compound, symmetry, system, theory, remark, result
Mg2Sn2AsP3, "C2, no. 5", -, ML-r2SCAN, -, direction-averaged coefficient of linear thermal expansion (CLTE) at 300 K 4.7 10⁻⁶/K
Cu2ZnGe2, "R-3m, no. 166", -, ML-r2SCAN, -, direction-averaged coefficient of linear thermal expansion (CLTE) at 300 K 19.4 10⁻⁶/K
β-YF3-structured YF3(010)–K(110) interface, -, -, ML-r2SCAN+rVV10 with HSE06 band edges, -, n-type Schottky barrier height 1.89 eV
Y9SiSe3S4, "P-1, no. 2", -, ML-r2SCAN, -, unscreened plasma frequency ω_p from the r²SCAN functional 3.11 eV
La5CuZn4, P4/mmm, -, ML-r2SCAN, -, estimated energy band gap 0.00 eV
SrCoAs, "P-3m1, no. 164", -, ML-r2SCAN, -, room-temperature resistivity 44.1 uOhm cm
Mn3PtO8, "R-3m, no. 166", -, ML-r2SCAN+U, -, electron effective mass 1.51 m_e
body-centered tetragonal indium, -, isolated Si solute atom, ML-r2SCAN, -, solution energy relative to the elemental solute 1.24 eV
"AlxGa1−xSb (x = 0.3125)/GaSb heterojunction, (001) orientation, at the in-plane lattice constant of AlAs0.375Sb0.625", -, -, ML-HSE06 with spin–orbit coupling, this method failed a lab check, conduction band offset E_c(second layer) − E_c(first layer) -0.14 eV
Ba in Pt at 600 K, -, -, ML-r2SCAN, -, grain boundary segregation free energy -1.96 eV
KBe3GaCl10, "P2_12_12_1, no. 19", (001) surface, ML-r2SCAN, -, surface energy σ 0.07 J/m²
amorphous Sn8Te87Se5, -, -, ML-r2SCAN with HSE06's shift, a learned potential made the glass; this method failed a lab check, estimated E_Tauc 0.34 eV
Hf3In3Al2, "P-62m, no. 189", "single In ↔ Hf site swap, charge: 0", ML-r2SCAN, -, formation energy of a pair of neighbouring anti-site defects 1.57 eV
WRe2C2, "P6_3/mmc, no. 194", (10-10) surface, ML-r2SCAN, -, workfunction 5.10 eV
Pt2Se, P4/nmm, (001) surface, ML-r2SCAN+rVV10, -, surface energy σ 0.31 J/m²
Ag3H8, "P2_1/c, no. 14", "(10-1) surface, from the bulk band edges", ML-HSE06, -, ionisation energy 5.89 eV